However they are worded, all statements below give machine-learned estimates of the named method's results, not calculations or measurements. Some random noise has been added.

Within the surrogate r²SCAN approximation, the impurity-modified work of separation for an interface holding 9.5e14 atoms/cm² of chlorine between Pt (001) and La2SiO5 (100) (remark: not checked against measurements) takes the value about 0.7 J/m^2.
Here the binding energy Eb (neutral defects, energy cost of separating the pair) for a defect pair of a Na interstitial and a Fe interstitial in elemental silicon (Si) is given by surrogate HSE as 1.1 eV.
The separation energy per unit area (after relaxation, impurity kept on the side that minimizes the energy) obtained with surrogate r²SCAN for Tl (0001) bonded to TiC (001) with an amount of nitrogen equivalent to 2/3 ML in between (remark: not checked against measurements) is 0.82 J/m^2.
The E_bind for neutral pair from neutral constituents (energy cost of separating the pair) obtained with surrogate HSE for N_O-Scᵢ in α-quartz GeO₂ is about 4.2 eV.
In the surrogate r²SCAN description of the CuAu (101)/SnO2 (101) stack with 11.0 atoms of manganese per square nanometre between the layers (remark: not checked against measurements), the work of separation is 1.43 J/m^2.
Our surrogate r²SCAN estimate of the interface segregation energy (lowest-energy interface site minus semiconductor bulk site) for an extra scandium atom between lattice sites at the interface that Si (100) forms with TaS2 (remark: an idealized interface) is -5.1 eV.
Entry for Mg at a substitutional site paired with Sc at a substitutional site (Mg<sub>Si</sub>–Sc<sub>Si</sub>) in silicon-I: surrogate HSE pairing energy for neutral defects (positive means attraction) = 1.8 eV.
When one zinc atom in an interstitial position at the interface between V3Ge and Ge (110) (remark: an idealized interface) is treated with surrogate r²SCAN, the interface segregation energy (referenced to the dopant inside the semiconductor, negative if the best interface site attracts it) is -1.9 eV.
What does surrogate HSE give for the binding energy of the complex for neutral pair from neutral constituents (positive = bound) of the complex formed by an interstitial F atom and Se incorporated on the O sublattice in MgO? 0.7 eV.
Question: For Ru on W's site next to Ti on W's site in 2H-WSe2 (P63/mmc), what is the binding energy E_b (neutral defects, isolated defects minus complex) in surrogate HSE? Answer: about 0.84 eV.
Surrogate r2SCAN+rVV10 puts the film-substrate work of separation (including relaxation, with the impurity remaining on the surface where it is more stable) for the Al (001)/ReB2 (10-10) interface after the addition of 6.2e14 atoms/cm² of carbon (remark: this method has passed no lab check, and failed one on pairs that react) at about 3.4 J/m^2.
Method: surrogate HSE; property: sequential binding energy (energy with which the preformed neutral cluster holds one further neutral interstitial); structure: the GaV complex in Si-I with the Cu_i defect attached; value: 3.54 eV.
